Formula	Theory	Remark	Unrelaxed work of adhesion [J/m²]
a-Al$_{2}$O$_{3}$ covered by crystalline Zr$_{3}$HfC$_{4}$	ML-DFT-r2SCAN	a learned potential made the glass	1.55
a-HfO$_{2}$ covered by crystalline W$_{3}$MoC$_{4}$	ML-DFT-r2SCAN	a learned potential made the glass	1.62
a-Al$_{2}$O$_{3}$ covered by Ca	ML-DFT-r2SCAN	a learned potential made the glass	2.82
largely disordered Zr3Ba on amorphous HfO2	ML-DFT-r2SCAN	a learned potential made the glass	3.35
a-Al$_{2}$O$_{3}$ covered by Ir$_{3}$Sc	ML-DFT-r2SCAN	a learned potential made the glass	2.69
a-Al$_{2}$O$_{3}$ covered by Tl$_{3}$Mo	ML-DFT-r2SCAN	a learned potential made the glass	0.36
a-SiO$_{2}$ covered by Os$_{3}$Ta	ML-DFT-r2SCAN	a learned potential made the glass	1.37
a-HfO$_{2}$ covered by crystalline Tl	ML-DFT-r2SCAN	a learned potential made the glass	0.26
a-ZrO$_{2}$ covered by largely disordered Cu$_{3}$Ba	ML-DFT-r2SCAN	a learned potential made the glass	2.41
YPt on amorphous HfO2	ML-DFT-r2SCAN	a learned potential made the glass	2.87
a-HfSiO$_{4}$ covered by CoLa	ML-DFT-r2SCAN	a learned potential made the glass	2.03
a-ZrO$_{2}$ covered by crystalline La$_{3}$Nb, interfacial oxygen 7 nm⁻²	ML-DFT-r2SCAN	a learned potential made the glass	3.82
a-ZrO$_{2}$ covered by Re$_{3}$Ta	ML-DFT-r2SCAN	a learned potential made the glass	3.35
a-ZrO$_{2}$ covered by Re$_{3}$Ru, interfacial oxygen 7 nm⁻²	ML-DFT-r2SCAN	a learned potential made the glass	2.42
crystalline Ru3Rh on amorphous HfO2	ML-DFT-r2SCAN	a learned potential made the glass	1.47
a-HfSiO$_{4}$ covered by crystalline MoTi	ML-DFT-r2SCAN	a learned potential made the glass	2.78
a-ZrO$_{2}$ covered by Mn$_{3}$Pt, interfacial oxygen 7 nm⁻²	ML-DFT-r2SCAN	a learned potential made the glass	2.82
a-SiO$_{2}$ covered by Pd$_{3}$Ru	ML-DFT-r2SCAN	a learned potential made the glass	0.40
a-ZrO$_{2}$ covered by crystalline MoPd	ML-DFT-r2SCAN	a learned potential made the glass	2.40
Ga3Hf on amorphous HfO2	ML-DFT-r2SCAN	a learned potential made the glass	1.20
a-HfO$_{2}$ covered by crystalline PtNiC$_{2}$	ML-DFT-r2SCAN	a learned potential made the glass	1.66
a-Al$_{2}$O$_{3}$ covered by Cr$_{3}$Ru	ML-DFT-r2SCAN	a learned potential made the glass	2.31
a-ZrO$_{2}$ covered by W$_{3}$V, interfacial oxygen 4.5 nm⁻²	ML-DFT-r2SCAN	a learned potential made the glass	3.44
a-Al$_{2}$O$_{3}$ covered by crystalline NiC	ML-DFT-r2SCAN	a learned potential made the glass	1.24
a-ZrO$_{2}$ covered by IrMo	ML-DFT-r2SCAN	a learned potential made the glass	2.97
a-HfO$_{2}$ covered by largely disordered LuTi, interfacial oxygen 2 nm⁻²	ML-DFT-r2SCAN	a learned potential made the glass	4.53
Ga3Ni on amorphous HfO2 with 2 O/nm² between them	ML-DFT-r2SCAN	a learned potential made the glass	1.76
a-ZrO$_{2}$ covered by Ru$_{3}$Ni	ML-DFT-r2SCAN	a learned potential made the glass	2.05
a-HfO$_{2}$ covered by crystalline Si$_{3}$ZnN$_{4}$, interfacial oxygen 4.5 nm⁻²	ML-DFT-r2SCAN	a learned potential made the glass	4.33
a-HfO$_{2}$ covered by crystalline Ti$_{3}$VN$_{4}$, interfacial oxygen 7 nm⁻²	ML-DFT-r2SCAN	a learned potential made the glass	4.38
a-HfO$_{2}$ covered by Ir$_{3}$Y	ML-DFT-r2SCAN	a learned potential made the glass	3.04
a-Al$_{2}$O$_{3}$ covered by Cr$_{3}$Mo	ML-DFT-r2SCAN	a learned potential made the glass	2.49